Estimated by a model fitted to DFT

Al2O3 (C2/m), migration of interstitial W, θ-phase, charge +6
functional: surrogate r2SCAN
migration energy: 2.58 eV

4H-SiC, 1NN complex of P substituting for C with the Pt_C substitutional defect
functional: ML-predicted HSE06
neutral complex dissociation energy: 1.3 eV

HfO2 (P21/c), interstitial cobalt diffusion, monoclinic, charge +1
functional: ML-predicted r2SCAN
diffusion barrier: 2.97 eV

ZrO2 (P42/nmc), Ge interstitial carrying total charge +4, tetragonal
functional: ML-predicted r2SCAN
activation energy for migration: 2.43 eV

silicon, complex of a carbon atom at an interstitial site and interstitial potassium
functional: surrogate HSE06
remark: shallow levels aren't counted
+1/0 level, VBM-referenced: 0.65 eV

hexagonal GaN, single Hf atom replacing Ga adjacent to a single Ga interstitial
functional: ML-predicted HSE06
remark: shallow levels aren't counted
+4/+2 level relative to the VBM: 1.52 eV